{"compound": "(100) LiMnP2O7 surface", "space_group": "#4", "method": "ML-r²SCAN+rVV10", "valence band maximum below the vacuum level [eV]": 7.70}
{"compound": "Pt(110)/1L PbI2", "method": "ML-r²SCAN+rVV10 with HSE06 band edges", "remark": "this method failed a lab check", "n-type barrier height [eV]": 0.70}
{"compound": "SrLa4P5", "space_group": "Immm", "method": "ML-r²SCAN+rVV10", "estimated band gap [eV]": 0.00}
{"compound": "neodymium chromite", "space_group": "#62", "method": "ML-r2SCAN meta-GGA", "remark": "4f levels left out", "estimated band gap [eV]": 2.52}
{"compound": "Zr2TcRu", "space_group": "Fm-3m", "system": "(110) surface", "method": "an ML model of the study of adsorption in HSE06 (starting from r²SCAN's structures)", "S adsorption energy (HSE06) [eV]": -3.40}
{"compound": "calcium gallate", "space_group": "#5", "system": "O vacancy hopping, ion charge: -2, path: the easiest", "method": "ML-HSE06 on a learned potential's paths", "E_m [eV]": 0.68}
{"compound": "Cs2Rb6Na4RuRh3F24", "space_group": "#225", "method": "ML-r2SCAN meta-GGA", "average electron effective mass [m_e]": 21.6}
{"compound": "Zn0.4375Cd0.5Mg0.0625S0.125Te0.875/InSb interface, strained to In0.875Ga0.125Sb (001)", "method": "ML-HSE06 + spin-orbit coupling", "remark": "this method failed a lab check", "conduction band offset (InSb relative to Zn0.4375Cd0.5Mg0.0625S0.125Te0.875) [eV]": -0.44}
{"compound": "(211) Ru3Sn4Zn3 surface", "space_group": "#229", "method": "ML-r2SCAN meta-GGA", "work function φ [eV]": 4.36}
{"compound": "YMg2B2N4Br", "space_group": "#164", "method": "ML-r2SCAN meta-GGA", "m_h* [m_e]": 1.81}
{"compound": "Fr2GeF6", "space_group": "P-3m1", "system": "(01-12) surface, from the bulk band edges", "method": "ML-r2SCAN meta-GGA", "valence band maximum below the vacuum level [eV]": 8.55}
{"compound": "(117) BaGa2Se4 surface", "space_group": "#70", "system": "from the bulk band edges", "method": "ML-HSE06 hybrid DFT", "valence band maximum below the vacuum level [eV]": 6.19}